| formula | space group | system | theory | remark | result |
|---|---|---|---|---|---|
| rhombohedral Sb₂Te₃(0001)/cubic BaTe(100), coincidence cell 2 | - | - | ML-r²SCAN+rVV10 with HSE06 band edges | - | valence band discontinuity ΔE_v (positive if higher in Sb₂Te₃) 0.13 eV |
| single-layer WSe₂/Ga(010) interface | - | - | ML-r²SCAN+rVV10 | - | rigid work of separation 0.42 J/m² |
| triclinic Hf₂Mg₂Ge₂Rh₃C₃ | P1 | - | ML-DFT-r2SCAN | - | bulk modulus B 155 GPa |
| triclinic SnBi₄Pb₆Te₁₁S₂ | P1̄ | - | ML-DFT-r2SCAN | - | bulk modulus B 28.8 GPa |
| orthorhombic Cd₂Sr₉Se₉ | Cmcm | - | ML-r²SCAN+rVV10 | - | heat of formation -2.03 eV atom⁻¹ |
| tetragonal SnMg₂La₅ | I4/mcm | - | ML-DFT-r2SCAN | - | heat of formation -0.28 eV atom⁻¹ |
| InGaAs (In content 56.25%)/In₀.₃₇₅Ga₀.₆₂₅As₀.₉₃₇₅P₀.₀₆₂₅ heterojunction, pseudomorphic on In₀.₃₇₅Ga₀.₆₂₅As(001) | - | - | ML-HSE06 + spin-orbit coupling | this method failed a lab check | valence band discontinuity ΔE_v (positive if higher in In₀.₅₆₂₅Ga₀.₄₃₇₅As) 0.07 eV |
| trigonal Ag₃TlO₂ | P3̄ | - | ML-DFT-r2SCAN | without LO-TO splitting | ω_max(Γ) 457 cm-1 |
| monoclinic Pd₃SbBi(010) surface | P2₁/m | - | ML-DFT-PBEsol | - | surface energy γ 0.85 J/m² |
| film of TiAl(101) on Nb₂O₅(100) | - | - | ML-r²SCAN+rVV10 | this method failed a lab check | ideal work of separation 2.74 J/m² |
| rhombohedral SrSn₂As₂(0001)/cubic BaSnO₃(100) | - | - | ML-r²SCAN+rVV10 | this method failed a lab check | ideal work of separation 0.78 J/m² |
| rhombohedral Sr₂UTePb₃O₁₄ | R3̄ | - | ML-r²SCAN+U | without LO-TO splitting | ω_max(Γ) 720 cm-1 |
| monoclinic Ta₂Tl₅N₃O₁₀F₁₀(010) surface | Pc | - | ML-DFT-r2SCAN | - | ionization potential (IP) 6.85 eV |
| hexagonal MgTe(112̄0)/HfO₂(001) (Pbca), coincidence cell 2 | - | - | ML-r²SCAN+rVV10 with HSE06 band edges | - | valence band discontinuity ΔE_v (positive if higher in MgTe) 3.04 eV |
| cubic Ni₂CdGe | Fm3̄m | - | ML-DFT-r2SCAN | - | bulk modulus B 148 GPa |
| Ca6CoMnBi6 | R3 | - | ML-DFT-r2SCAN | - | bulk modulus B 37.2 GPa |
| orthorhombic CuNbSi | Pnma | - | ML-DFT-r2SCAN | - | bulk modulus B 196 GPa |
| amorphous Si₀.₈₃La₀.₁₇Ox | - | - | ML-r²SCAN+rVV10 | a learned potential made the glass | Young modulus 65 GPa |
| tetragonal CaF₂ | P4₂/mnm | Fᵢ migration, ion charge: -1, path: the easiest | ML-HSE06 on a learned potential's paths | - | E_m 0.25 eV |
| Pbam Y4C5(110) on F-43m HoNiSb(110) | - | - | ML-r²SCAN+rVV10 | this method failed a lab check | ideal work of separation 1.79 J/m² |
| monolayer MoS2 on Pt3Sn(111) | - | - | ML-r²SCAN+rVV10 | - | rigid work of separation 0.94 J/m² |
| hexagonal C | P6₃/mmc | isolated Ni impurity | ML-r²SCAN+rVV10 | - | solution energy referenced to the solute's elemental chemical potential 5.54 eV |
| Si(111)–AuZn interface, with segregated Sb | - | - | ML-r²SCAN with HSE06 band edges | this method failed a lab check | barrier height Φ_Bn 0.52 eV |
| rhodium containing dissolved tantalum at 500 kelvin | - | - | ML-DFT-r2SCAN | - | grain boundary segregation free energy -0.19 eV |
| rhombohedral Ag₉TmY₂Se₉(0001) surface | R3̄ | - | ML-DFT-r2SCAN | - | surface energy γ 0.34 J/m² |
| amorphous In41Sn34Fe25 oxide | - | - | ML-r²SCAN+rVV10 | a learned potential made the glass | ΔE_f -1.83 eV atom⁻¹ |
| rhombohedral In₃Ag₂Mg₃ | R32 | - | ML-DFT-r2SCAN | - | modulus of elasticity in shear 23.0 GPa |
| amorphous silicon strontium calcium oxynitride (Si₀.₅Sr₀.₄₁Ca₀.₀₉O₀.₆₁₄N₀.₅₉) | - | - | ML-r²SCAN with HSE06's shift | a learned potential made the glass; this method failed a lab check | predicted E_Tauc 4.01 eV |
| tetragonal Hf₂Ba₃NaSb₂O₁₂ | P4̄m2 | - | ML-r²SCAN+rVV10 | - | modulus of elasticity in shear 102 GPa |
| rhombohedral ScGdBa₃S₆ | R3̄c | - | ML-r²SCAN+rVV10 | - | predicted band gap 2.44 eV |
| orthorhombic In₄RhBa | Pmma | - | ML-DFT-r2SCAN | - | heat of formation -0.53 eV atom⁻¹ |
| cubic YN(100)/tetragonal CuBSe₂(101), coincidence cell 2 | - | - | ML-r²SCAN+rVV10 with HSE06 band edges | - | valence band discontinuity ΔE_v (positive if higher in YN) -0.10 eV |